Estimates for ideal, clean interfaces

Formula & Theory & Work of separation W_sep [J m⁻²] \\
\hline
film of CuInO₂(011̄2) (R3̄m) on FeP₂(101) (Pnnm) & ML-r2SCAN+rVV10 & 1.42 \\
film of CuAu(001) (P4/mmm) on Ni₃B(010) (Pnma) & ML-r2SCAN+rVV10 & 4.22 \\
Pa-3 PdAs2(100) on R-3c LaCuO3(01-12) & ML-r2SCAN+rVV10 & 2.23 \\
film of KO(010) (Cmce) on YF₃(010) (Pnma) & ML-r2SCAN+rVV10 & 0.32 \\